ML estimates (not first-principles results):

[ML-DFT-r2SCAN] rhombohedral ZnBaO₂ (space group R3m, #160): mean lattice thermal conductivity with one isotope of each element at 300 K by the Boltzmann equation in r2SCAN = 4.4 W/(m K)
[ML-DFT-PBEsol] monoclinic Ho₂Cu₇O₁₀ (100) surface (space group C2/m, #12): work function = 5.36 eV
[ML-r2SCAN+rVV10] monoclinic Pd₂BiAgZn₉Nb₃ (space group Cm, #8): shear modulus = 50 GPa
[ML-DFT-r2SCAN] rhombohedral Th₂LaKTe₄ (space group R3̄m, #166): predicted band gap = 0.00 eV
[ML-DFT-r2SCAN] triclinic Au₂PtCoAlSm₄ (space group P1, #1): formation energy = -0.76 eV/atom
[ML-DFT-r2SCAN] HfZn₂ on GaSb(110): interface energy = 0.67 J/m²
[ML-DFT-r2SCAN] triclinic PdNd₂K₂S₈O₃₀ (space group P1̄, #2) (remark: without LO-TO splitting): highest zone-center phonon = 1358 cm-1
[ML-DFT-HSE06] tetragonal BeAg₂SiSe₄ (space group I4̄, #82), Li substitutional on Be (remark: further charges may be stable): transition level above valence band (0/-1) = 0.10 eV
[ML-r2SCAN+rVV10] amorphous FeOH (atomic ratio Fe:O:H = 88:10:2, density 2.171 g/cm³) (remark: a learned potential made the glass): Young's modulus = 151 GPa
[ML-DFT-r2SCAN] monoclinic Rh₃Pt₅Al₂ (space group P2/m, #10), one rhodium and one platinum atom with their lattice sites swapped, charge: 0: energy to exchange two nearby atoms = -0.12 eV
[ML-DFT-r2SCAN] SrAgAl2 (space group Cmcm), (110) surface: work function = 2.63 eV
[ML-DFT-r2SCAN] hexagonal Hf (space group P6/mmm, #191), dilute solid solution of copper: heat of solution from its element = 0.66 eV
[ML-r2SCAN with HSE06's shift] amorphous Si₂₄.₉K₆.₈B₆O₆₂.₃ (remark: a learned potential made the glass; this method failed a lab check): predicted Tauc gap = 6.91 eV
[ML-r2SCAN+rVV10] tetragonal Ni₃P(101)/orthorhombic TlF₃(010) (remark: this method failed a lab check): work of separation = 1.75 J/m²
[ML-PBEsol+U] cubic Mn₂Bi₂O₇ (space group Fd3̄m, #227): electronic permittivity = 11.2
[ML-DFT-r2SCAN] monoclinic Mg₃La₂N₄ (space group P2₁/c, #14): formation energy = -1.14 eV/atom
[ML-DFT-r2SCAN] amorphous WNi (atomic ratio W:Ni = 87:13) (remark: a learned potential made the glass): density = 16.65 g/cm³
[ML-r2SCAN+rVV10] monoclinic AuSr₃SO₃ (313̄) surface (space group Cm, #8): surface energy = 0.84 J/m2
[ML-r2SCAN with HSE06 band edges] ScZn₁₂ on 3C-SiC(110) (remark: this method failed a lab check): electron barrier = 0.71 eV
[ML-DFT-r2SCAN] amorphous S47Al35Ta18 oxynitride with 29% N (remark: a learned potential made the glass): formation energy = -2.14 eV/atom
[ML-DFT-r2SCAN] triclinic Sb₆Ni₅Cu (space group P1̄, #2): formation energy = -0.15 eV/atom
[ML-DFT-HSE06] amorphous Si–Al–O–N (30.5 at.% Si, 6.3 at.% Al, 48.7 at.% O and 14.5 at.% N) (remark: a learned potential made the glass): predicted gap with tail states = 4.98 eV
[ML-r2SCAN+rVV10] monoclinic Sr₄TeSe₃ (102̄) surface (space group P2/c, #13): ionization potential = 4.66 eV
[ML-r2SCAN+rVV10] Ca3YTi4O12 (space group Pm): shear modulus = 101 GPa
[ML-DFT-r2SCAN] amorphous HfSiO₄ with a Mg₃Zr metal gate (remark: a learned potential made the glass): unrelaxed work of separation = 1.38 J/m²
[ML-DFT-HSE06] amorphous Ta₁₆.₇La₁₃.₈Si₂.₃O₆₇.₂ (remark: a learned potential made the glass): predicted gap with tail states = 5.04 eV
[ML-r2SCAN+rVV10] orthorhombic Li₂B₂Se₅ (space group Cmcm, #63): predicted band gap = 2.11 eV
[ML-r2SCAN+U] rhombohedral FeHfCo₃O₆ (space group R3̄c, #167), one iron and one hafnium atom with their lattice sites swapped, charge: 0: energy to exchange two nearby atoms = 0.82 eV
[ML-DFT-r2SCAN] cubic Mn₃Cu₃O₈ (space group P4₃32, #212): hole mass = 4.1 m_e
[ML-DFT-r2SCAN] amorphous HfO₂ with a Mo₃Pt metal gate, interfacial oxygen 7 nm⁻² (remark: a learned potential made the glass; this method failed a lab check): effective work function = 4.79 eV
[ML-r2SCAN+rVV10] tetragonal Be₃GeP₂Se₂ (space group P4̄m2, #115): shear modulus = 66 GPa
[ML-DFT-r2SCAN] rhombohedral TiMg₈EuAs₄ (space group R3m, #160): formation energy = -0.63 eV/atom